README: all listed values are machine-learned estimates of what the stated method would give and should not be cited as calculations or measurements. Some random noise has been added.

For interstitial C at the boundary between Si(100) and a film of Os (remark: an idealized interface), the dopant segregation energy (positive if the dopant prefers the semiconductor interior to every interface site) expected from ML-DFT-r2SCAN is -2.89 eV.
For Au at an interstitial site at the interface that Si(100) forms with amorphous Y0.8Al0.2O1.5 (remark: an idealized interface; a learned potential made the glass), the interface segregation energy (lowest-energy interface site minus semiconductor bulk site) at the ML-DFT-r2SCAN level of theory is about -2.2 eV.
The predicted segregation energy (best interface site versus semiconductor bulk, negative values favour pile-up) for Ni at an interstitial site at the boundary between Ge(111) and a film of PdGe (MnP type) (remark: an idealized interface), using ML-DFT-r2SCAN, is -1.8 eV.
For the interfacial dopant segregation energy for the Mn interstitial at the buried interface of MoNi4-covered Si(111) (remark: an idealized interface), the ML-DFT-r2SCAN value is -2.3 eV.
With ML-DFT-r2SCAN, the interface segregation energy (referenced to the dopant inside the semiconductor, negative if the best interface site attracts it) for Al occupying one Ge site at the buried interface of Ag-covered Ge(110) (remark: an idealized interface) is about -0.2 eV.
ML-DFT-r2SCAN predicts the bulk-to-interface segregation energy for an interstitial B atom at the buried interface of Pt3Si-covered Ge(100) (remark: an idealized interface) to be -3.5 eV.
The segregation energy (energy change on moving the dopant from inside the semiconductor to its most stable interface site) obtained with ML-DFT-r2SCAN for Te occupying one Si site at the interface between Zn (hcp) and Si(111) (remark: an idealized interface) is -2.3 eV.
Method: ML-DFT-r2SCAN; property: best-site segregation energy (interface minus semiconductor interior); structure: a single Pt interstitial at the Si(100) face beneath a layer of NbRh3 (relaxed from COD 1539040) (remark: an idealized interface); value: about -1.78 eV.
Note that the ML-DFT-r2SCAN minimum segregation energy (interface minus semiconductor interior, at the most favourable site) for an extra vanadium atom between lattice sites placed at the Re (hcp)-on-Si(110) interface (remark: an idealized interface) is -2.3 eV.
For an interface between NiGe (MnP type) and Si(100) containing an interstitial Pd atom (remark: an idealized interface), the segregation energy (energy change on moving the dopant from inside the semiconductor to its most stable interface site) at the ML-DFT-r2SCAN level of theory is -1.5 eV.
The value we adopt for the ML-DFT-r2SCAN bulk-to-interface segregation energy of a substitutional Be atom at the boundary between Si(111) and a film of ScNiSi (remark: an idealized interface) is about -1.49 eV.
Going by ML-DFT-r2SCAN, the segregation energy per dopant atom for one Sn atom in place of a host Si atom at an interface site in the Mo3Si/SiGe(110) stack (remark: an idealized interface) should be -0.4 eV.
Applied to a substitutional Ge atom at the interface between TiN (rock salt) and Si(110) (remark: an idealized interface), ML-DFT-r2SCAN gives the segregation energy (final minus initial energy as the dopant leaves the semiconductor interior for the best interface site) as -0.25 eV.
The entry for the C_i defect sitting between the Ca film and the Si(100) surface (remark: an idealized interface) records the ML-DFT-r2SCAN interface segregation energy (lowest-energy interface site minus semiconductor bulk site) as -3.2 eV.
